Estimated by a model fitted to DFT

{"compound": "Fe2B(211) (I4/mcm) on an YbIn(100) (Pm-3m) substrate", "method": "ML-predicted r2SCAN+rVV10", "work of separation [J/m²]": 2.5}
{"compound": "film of Pb(111) on BaO(110) (rock salt structure)", "method": "ML-predicted r2SCAN+rVV10", "remark": "this method failed a lab check: a work of adhesion's change between two substrates", "work of separation [J/m²]": 0.8}
{"compound": "LiTl(111) (Pm-3m) on a SrPd5(0001) (P6/mmm) substrate", "method": "ML-predicted r2SCAN+rVV10", "work of separation [J/m²]": 2.9}
{"compound": "Fm-3m Ir(111) on R-3m Ba3As2O8(0001)", "method": "ML-predicted r2SCAN+rVV10", "remark": "this method failed a lab check: work of separation", "work of separation [J/m²]": 0.6}
{"compound": "Pm-3m RuAl(111) on P-3m1 Tm2O2S(0001)", "method": "ML-predicted r2SCAN+rVV10", "remark": "this method failed a lab check: work of separation", "work of separation [J/m²]": 2}
{"compound": "SrSn2As2(0001) (R-3m) on a NbTe2(10-1) (C2/m) substrate", "method": "ML-predicted r2SCAN+rVV10", "work of separation [J/m²]": 0.3}
{"compound": "WC(10-10) (P-6m2) on a CrB(111) (Cmcm) substrate", "method": "ML-predicted r2SCAN+rVV10", "work of separation [J/m²]": 4.6}
{"compound": "Ge4As2Te7(0001) (R-3m) on a ZnTe(111)A (F-43m) substrate", "method": "ML-predicted r2SCAN+rVV10", "work of separation [J/m²]": 0.3}
{"compound": "Im-3m K(100) on R-3 CaSnO3(10-14)", "method": "ML-predicted r2SCAN+rVV10", "remark": "this method failed a lab check: work of separation", "work of separation [J/m²]": 0.9}
{"compound": "RuAl(110) (Pm-3m) on a CuAlS2(110) (I-42d) substrate", "method": "ML-predicted r2SCAN+rVV10", "remark": "this method failed a lab check: work of separation", "work of separation [J/m²]": 1.9}
{"compound": "Sb(0001) (R-3m) on a ZnPdF6(01-12) (R-3) substrate", "method": "ML-predicted r2SCAN+rVV10", "remark": "this method failed a lab check: work of separation", "work of separation [J/m²]": 0.9}
{"compound": "MoC(10-11) (P-6m2) on a CaI2(0001) (P-3m1) substrate", "method": "ML-predicted r2SCAN+rVV10", "remark": "this method failed a lab check: work of separation", "work of separation [J/m²]": 0.4}
{"compound": "GaN(10-10) (P63mc) on an AgScO2(11-20) (R-3m) substrate", "method": "ML-predicted r2SCAN+rVV10", "work of separation [J/m²]": 2}
{"compound": "film of Ag(001) on HfGeO4(112) (scheelite structure)", "method": "ML-predicted r2SCAN+rVV10", "remark": "this method failed a lab check: a work of adhesion's change between two substrates", "work of separation [J/m²]": 1.2}
{"compound": "I41/amd Mo2N(001) on F-43m GaSb(110)", "method": "ML-predicted r2SCAN+rVV10", "remark": "this method failed a lab check: work of separation", "work of separation [J/m²]": 1.5}
{"compound": "CoGa3(111) (P42/mnm) on a SnS(100) (Pnma) substrate", "method": "ML-predicted r2SCAN+rVV10", "remark": "this method failed a lab check: work of separation", "work of separation [J/m²]": 0.8}